the interface of InGaAs (In content 6.25%) with AlGaAs (Al content 43.75%), pseudomorphic on Ge(001) was studied in ML-HSE06 with spin–orbit coupling (remark: this method failed a lab check), where its VBM of In0.0625Ga0.9375As relative to Al0.4375Ga0.5625As equals 0.26 eV.
Within ML-HSE06 with spin–orbit coupling, the interface of InAlP (In content 25%) with GaAsP (P content 68.75%), pseudomorphic on Al0.375Ga0.625P(001) (remark: this method failed a lab check) is found to have a VBM of In0.25Al0.75P relative to GaAs0.3125P0.6875 of -0.56 eV.
the interface of In0.375Ga0.625As0.4375Sb0.5625 with In0.5625Al0.4375As0.4375Sb0.5625, pseudomorphic on GaSb(001) was studied in ML-HSE06 with spin–orbit coupling (remark: this method failed a lab check), where its VBM of In0.375Ga0.625As0.4375Sb0.5625 relative to In0.5625Al0.4375As0.4375Sb0.5625 equals 0.19 eV.
the interface of InAlAs (In content 62.5%) with In0.3125Ga0.6875As0.5Sb0.5, pseudomorphic on InP(001) was studied in ML-HSE06 with spin–orbit coupling (remark: this method failed a lab check), where its VBM of In0.625Al0.375As relative to In0.3125Ga0.6875As0.5Sb0.5 equals -0.68 eV.
GaAs/GaP on Al0.9375Ga0.0625As(001) was studied in ML-HSE06 with spin–orbit coupling (remark: this method failed a lab check), where its VBM of GaAs relative to GaP equals 0.27 eV.
the interface of GaSb with In0.25Al0.0625Ga0.6875As0.1875Sb0.8125, pseudomorphic on In0.125Al0.875Sb(001) was studied in ML-HSE06 with spin–orbit coupling (remark: this method failed a lab check), where its VBM of GaSb relative to In0.25Al0.0625Ga0.6875As0.1875Sb0.8125 equals 0.09 eV.
the interface of SiGe (Ge content 87.5%) with SiGe (Ge content 12.5%), pseudomorphic on Si0.75Ge0.25(001) was studied in ML-HSE06 with spin–orbit coupling (remark: this method failed a lab check), where its VBM of Si0.125Ge0.875 relative to Si0.875Ge0.125 equals 0.73 eV.
Within ML-HSE06 with spin–orbit coupling, the interface of In0.5Al0.375Ga0.125As0.125P0.875 with In0.5Al0.0625Ga0.4375P, pseudomorphic on InP(001) (remark: this method failed a lab check) is found to have a VBM of In0.5Al0.375Ga0.125As0.125P0.875 relative to In0.5Al0.0625Ga0.4375P of -0.13 eV.
Within ML-HSE06 with spin–orbit coupling, GaAs0.75Sb0.25/In0.6875Ga0.3125As on Al0.875Ga0.125Sb(001) (remark: this method failed a lab check) is found to have a VBM of GaAs0.75Sb0.25 relative to In0.6875Ga0.3125As of 0.31 eV.
Within ML-HSE06 with spin–orbit coupling, AlP/In0.25Ga0.75P on GaAs(001) (remark: this method failed a lab check) is found to have a VBM of AlP relative to In0.25Ga0.75P of -0.51 eV.
Within ML-HSE06 with spin–orbit coupling, the interface of SiGe (Ge content 37.5%) with SiGe (Ge content 50%), pseudomorphic on Si0.5Ge0.5(110) (remark: this method failed a lab check) is found to have a VBM of Si0.625Ge0.375 relative to Si0.5Ge0.5 of -0.09 eV.
Within ML-HSE06 with spin–orbit coupling, the interface of InGaAs (In content 37.5%) with SiSn (Sn content 12.5%), pseudomorphic on GaAs(110) (remark: this method failed a lab check) is found to have a VBM of In0.375Ga0.625As relative to Si0.875Sn0.125 of 0.06 eV.
the interface of In0.5Al0.375Ga0.125As with InGaP (In content 62.5%), pseudomorphic on InP(001) was studied in ML-HSE06 with spin–orbit coupling (remark: this method failed a lab check), where its VBM of In0.5Al0.375Ga0.125As relative to In0.625Ga0.375P equals 0.10 eV.
Within ML-HSE06 with spin–orbit coupling, the interface of In0.5Ga0.5As0.9375Sb0.0625 with In0.75Ga0.25As0.375Sb0.625, pseudomorphic on GaAs(001) (remark: this method failed a lab check) is found to have a VBM of In0.5Ga0.5As0.9375Sb0.0625 relative to In0.75Ga0.25As0.375Sb0.625 of -0.74 eV.
Within ML-HSE06 with spin–orbit coupling, InAs/In0.375Ga0.625As0.625P0.375 on GaSb(110) (remark: this method failed a lab check) is found to have a VBM of InAs relative to In0.375Ga0.625As0.625P0.375 of -0.11 eV.
Within ML-HSE06 with spin–orbit coupling, the interface of AlAsSb (Sb content 25%) with ZnMgSe (Zn content 25%), pseudomorphic on InP(001) (remark: this method failed a lab check) is found to have a VBM of AlAs0.75Sb0.25 relative to Zn0.25Mg0.75Se of 1.60 eV.